Machine-learning estimates for real and hypothetical materials (not calculations)

SnSe2 in P63mc, hexagonal, aluminum substitutional on tin by an ML model of the study of a defect (r2SCAN+rVV10, against HSE06's band edges) (remark: further charges may be stable) → defect formation energy for a midgap Fermi level, minimized over the allowed atomic chemical potentials 0.73 eV
ordered Sn0.125Ge0.875Te in R3m, rhombohedral, interstitial strontium atom by an ML model of the study of a defect (r2SCAN+rVV10, against HSE06's band edges) (remark: further charges may be stable) → defect formation energy for a midgap Fermi level, minimized over the allowed atomic chemical potentials 3.65 eV
ZnAl10O16 in R3m, rhombohedral, manganese substitutional on zinc, defect formation energy minimized over growth conditions by ML-r2SCAN with HSE06 band edges (remark: further charges may be stable) → defect formation energy E^f for a mid-gap Fermi level -0.10 eV
Si2BAs in I-42d, interstitial F by an ML model of the study of a defect (r2SCAN, against HSE06's band edges) (remark: further charges may be stable) → defect formation energy for a midgap Fermi level, minimized over the allowed atomic chemical potentials 3.04 eV
BaHgSe2 in Pmc21, N on Se's site, in the growth that favours it most by ML-r2SCAN+rVV10 with HSE06 band edges (remark: further charges may be stable) → defect formation energy E^f for a mid-gap Fermi level 4.15 eV
Sb4Se3S3 in Pmc21, F on Se's site, in the growth that favours it most by ML-r2SCAN+rVV10 with HSE06 band edges (remark: further charges may be stable) → defect formation energy E^f for a mid-gap Fermi level 0.33 eV
Cs2AgSb in Cmcm, orthorhombic, molybdenum substitutional on antimony, defect formation energy minimized over growth conditions by ML-r2SCAN+rVV10 with HSE06 band edges (remark: further charges may be stable) → defect formation energy E^f for a mid-gap Fermi level 3.64 eV
Sr16Be4Zn13P22 in P1, triclinic, phosphorus on the strontium site, defect formation energy minimized over growth conditions by ML-r2SCAN+rVV10 with HSE06 band edges (remark: further charges may be stable) → defect formation energy E^f for a mid-gap Fermi level 2.15 eV
MgLaGaO4 in Cmcm, orthorhombic, lanthanum on the magnesium site, defect formation energy minimized over growth conditions by ML-r2SCAN with HSE06 band edges (remark: further charges may be stable) → defect formation energy E^f for a mid-gap Fermi level 1.55 eV
LiCa3SiSe4Br3 in P63, As on Se's site by an ML model of the study of a defect (r2SCAN, against HSE06's band edges, with one trapped carrier's self-interaction removed) (remark: further charges may be stable) → defect formation energy for a midgap Fermi level, minimized over the allowed atomic chemical potentials 1.30 eV
NaMgMn5Be12O19 in P-1, O vacancy, in the growth that favours it most by ML-r2SCAN with HSE06 band edges (remark: further charges may be stable) → defect formation energy E^f for a mid-gap Fermi level 2.40 eV
ZnZrNb2O8 in P2, monoclinic, magnesium substitutional on zirconium, defect formation energy minimized over growth conditions by ML-r2SCAN with HSE06 band edges (remark: further charges may be stable) → defect formation energy E^f for a mid-gap Fermi level 0.80 eV